Surrogate-model predictions

compound & symmetry & case & method & pairing energy (> 0 is attractive) for Na_{Si}^{0} + Sn_{Zr}^{0} → (Na_{Si}-Sn_{Zr})^{0} [eV] \\
\hline
ZrSiO4 & I41/amd & Na on Si's site next to Sn on Zr's site & surrogate HSE & 0.64 \\